Estimates, from a fitted model

Columns: ML-estimated Debye temperature θ_D [K]; ML-estimated room-temperature thermal conductivity [W/mK]; ML-estimated modulus of rigidity [GPa]; ML-estimated volume per atom [Å³]; ML-estimated Knoop hardness [GPa]
DyNi₂As₂: 310 18 54 15.6 3.5
V₁₁Sn₁.₆Ge₆.₄: 440 4.1 80 14.8 5.9
Nd₅Mn₃PdO₁₂: 380 2.5 61 13.0 7.9
BaMg₂As₂: 320 4.9 36 27 4.1
Tl2Bi: 92 12 9 30 0.48
Mo₀.₉₆Mn₀.₀₄: 450 100 120 15.4 2.8
I4cm Co3Ba5F19: 270 1.5 22 15.1 2.3
BaCu₀.₁Ag₀.₉Bi: 170 1.3 24 32 1.5